compound & space group & case & method & remark & result \\
\hline
RbK3F4 & Cmmm & - & ML-PBE0 & - & optical permittivity ε_opt 1.90 \\
Sc4MgCu5 & No. 123 & - & ML-DFT-r2SCAN & - & bulk modulus 91 GPa \\
Th2CBi2 & No. 166 & - & ML-DFT-r2SCAN & - & E_form -0.64 eV atom⁻¹ \\
ordered Hf3.5Zr0.5Si4Ge(12-31) slab & No. 174 & - & ML-DFT-r2SCAN & - & surface energy σ 1.69 J/m2 \\
lithium metahafnate (Li2HfO3) & No. 15 & - & ML-DFT-r2SCAN & - & optical dielectric constant calculated with r2SCAN 3.71 \\
Cs2Ge3As3 & No. 12 & cesium vacancy (V_Cs) & ML-DFT-HSE06 & further charges may be stable & (0/−1) CTL above the VBM 0.13 eV \\
Y11Au4Al9 & No. 65 & aluminum vacancy hopping, path: the easiest & ML-r²SCAN on a learned potential's paths & - & activation energy for migration 1.21 eV \\
C in Mo at 550 K & - & - & ML-DFT-r2SCAN & - & free energy change per solute atom on segregation from the bulk to grain boundaries -2.27 eV \\
Sr(111) in contact with V-terminated V2AlC(0001) & - & - & ML-r²SCAN+rVV10 & this method failed a lab check & work of separation 2.05 J/m2 \\
Ca2BiH & No. 129 & - & ML-r²SCAN+rVV10 & - & effective hole mass 0.38 m_e \\
Fm-3m LaSe(100) on Pmmn RuB2(001), fit 2 & - & - & ML-r²SCAN+rVV10 & this method failed a lab check & work of separation 2.33 J/m2 \\
MgO(100) deposited on CdTe(110) & - & - & ML-r²SCAN+rVV10 with HSE06 band edges & - & valence band step from CdTe to MgO -1.07 eV \\